Machine-learned estimates follow: all values approximate what the named method would give, and none is a calculation or measurement. Some random noise has been added.

The predicted relaxed separation work for an overlayer of Re(0001) on YVO4(100) (zircon structure) with Zr impurities at 7.9e14 cm⁻² at the buried interface (remark: this method failed a lab check: a work of adhesion's change between two substrates), using ML-estimated r2SCAN+rVV10, is 2.7 J/m².
Entry for amorphous Ga0.7La0.3O1.5 on Si(001) with one N atom in an interstitial position at the interface (remark: an idealized interface; a learned potential made the glass): ML-estimated r2SCAN segregation energy = about -1.02 eV.
For the interfacial work of separation for Cu(111) on YF3(010) (β-YF3 structure) with 2.7 atoms/nm² of O between them (remark: not checked against measurements), the ML-estimated r2SCAN value is about 0.67 J/m².
Evaluating the neutral-interstitial binding energy for a single Sn4V defect in Si after capturing the Mn_i defect with ML-estimated HSE06 gives 1.7 eV.
In ML-estimated HSE06, the binding energy (neutral pair relative to its separate neutral parts, positive if bound) associated with the N_i defect immediately neighbouring one Sn atom in place of a host Ge atom in germanium is about 0.15 eV.
The table lists the ML-estimated r2SCAN interfacial work of separation (both surfaces relaxed, impurity retained by the one that binds it more strongly) for the Cu(001)-on-rock salt-type ZrC(110) interface carrying 3.8e14 H atoms per square centimetre (remark: not checked against measurements) as 2.6 J/m2.
Note that the ML-estimated HSE06 capture energy (drop in energy on adding one neutral interstitial to the neutral cluster) for a single Zr interstitial held at a vacant site bordered by four P in substitutional positions in germanium is about 2.7 eV.
For a system consisting of a defect pair in SiGe, ordered as zinc blende (the real alloy is random) with In at a site normally held by Si next to B at an interstitial site, the ML-estimated HSE06 binding energy (neutral pair relative to its separate neutral parts, positive if bound) is 1.0 eV.
Estimated minimum segregation energy (interface minus semiconductor interior, at the most favourable site) for the H interstitial at the plane of contact between PdGe and Ge(111) (remark: an idealized interface) (ML-estimated r2SCAN): -1.5 eV.
Checked the ML-estimated HSE06 pair dissociation energy (energy needed to split the neutral pair into isolated neutral defects) for the Al_Ge substitutional defect and the Al-on-Ge substitution in adjacent positions in the SiGe (F-43m) lattice and got 0.3 eV.
The ML-estimated HSE06 neutral-state binding energy for La occupying one Ge site directly beside substitutional vanadium in Ge (Fd-3m) is 2.9 eV.
With the ML-estimated r2SCAN+rVV10 functional, the relaxed adhesion energy (work per area to split the interface, minimized over which surface keeps the impurity) for Ag(001) in contact with Ti-ended Ti5Si3(0001) (Mn5Si3 structure) across an interface containing 10.5 S atoms per square nanometre (remark: this method has passed no lab check, and failed one on pairs that react) works out to 1.09 J/m2.
At the ML-estimated HSE06 level, the binding energy (neutral pair relative to its separate neutral parts, positive if bound) for a complex of an extra vanadium atom between lattice sites and a single Y atom replacing Si at nearest-neighbour separation in SiC (F-43m) is 2.6 eV.
